ML-r2SCAN gives F2 Fe1 In1 O10 Se4 (C2221) a gap slope with pressure of 17 meV/GPa. ML-r²SCAN+rVV10 predicts that Ba3 Se1 Te2 (Immm) has a gap slope with pressure of -58 meV/GPa. ML-r2SCAN predicts that As1 Gd1 O4 (I41/amd) has a gap slope with pressure of 39 meV/GPa. ML-r2SCAN gives Au1 O2 Y1 (Cm) a gap slope with pressure of -17 meV/GPa. ML-r2SCAN predicts that Ba7 Cl2 H12 (P-6) has a gap slope with pressure of 7 meV/GPa. ML-r²SCAN+rVV10 gives Ba4 F4 In1 S2 Sc3 Se6 (P4/nmm) a gap slope with pressure of -3 meV/GPa. ML-r2SCAN predicts that Al1 Cr1 Fe1 O6 (Pc) has a gap slope with pressure of 2 meV/GPa. ML-r2SCAN predicts that Lu4 Mo1 O18 Sc2 W2 (P1) has a gap slope with pressure of -8 meV/GPa. ML-r2SCAN predicts that Be1 Mg1 Se2 (Cm) has a gap slope with pressure of -1 meV/GPa. ML-r²SCAN+rVV10 gives C7H7NO4 (P-1) a gap slope with pressure of -118 meV/GPa. ML-r²SCAN+rVV10 predicts that Ga1 Ge1 Li1 Se4 (I-4) has a gap slope with pressure of -63 meV/GPa. ML-r²SCAN+U predicts that Hf1 Lu2 O6 Pb1 (R3) has a gap slope with pressure of -7 meV/GPa. ML-r²SCAN+rVV10 predicts that Bi4 Se9 Y2 (P-3c1) has a gap slope with pressure of -7 meV/GPa. ML-r2SCAN gives Ba2Y6MgS12 (C2221) a gap slope with pressure of -36 meV/GPa. ML-r2SCAN predicts that B15 Ho2 K7 O30 Sr1 (R32) (remark: 4f levels left out) has a gap slope with pressure of 41 meV/GPa. ML-r2SCAN predicts that Gd1 O4 Ta1 (P1) has a gap slope with pressure of 2 meV/GPa. ML-r2SCAN predicts that Ag1 B1 S6 Sr1 Y2 (R-3m) has a gap slope with pressure of -57 meV/GPa. ML-r2SCAN gives Ba1 Cr2 Mg1 O8 (P-3m1) a gap slope with pressure of 8 meV/GPa. ML-r²SCAN+rVV10 predicts that C7H7N2O8Sm (P-1) (remark: 4f levels left out) has a gap slope with pressure of -22 meV/GPa. ML-r2SCAN predicts that Al1 S6 Sb1 Y2 (R3) has a gap slope with pressure of -21 meV/GPa. ML-r²SCAN+rVV10 gives B6 H8 I2 N2 Pd1 (P2/c) a gap slope with pressure of -99 meV/GPa. ML-r2SCAN gives Ca1 F1 Fe1 Se2 (P21/m) a gap slope with pressure of -30 meV/GPa. ML-r2SCAN predicts that Ba2 F2 S3 Ti1 (Pnma) has a gap slope with pressure of -9 meV/GPa. ML-r2SCAN gives Ca1 Sb2 Te4 (R3m) a gap slope with pressure of -85 meV/GPa. ML-r²SCAN+rVV10 predicts that C11H20P2O3 (C2221) has a gap slope with pressure of -4 meV/GPa. ML-r2SCAN predicts that As2 Ca3 (R-3c) has a gap slope with pressure of 32 meV/GPa. ML-r2SCAN gives C13H9ClO2 (P-1) a gap slope with pressure of -103 meV/GPa. ML-r²SCAN+U predicts that F6 Na3 Ti1 (C2/c) has a gap slope with pressure of -1 meV/GPa. ML-r²SCAN+rVV10 gives Ca3 P4 Zr1 (Pnma) a gap slope with pressure of -17 meV/GPa. ML-r²SCAN+rVV10 gives Ca6 Se5 (C2/m) a gap slope with pressure of -19 meV/GPa. ML-r2SCAN gives Ir1 O4 V1 (P-1) a gap slope with pressure of -2 meV/GPa. ML-r2SCAN predicts that Al2 Ir2 Mg1 Ni1 Ti2 (P-4m2) has a gap slope with pressure of 2 meV/GPa.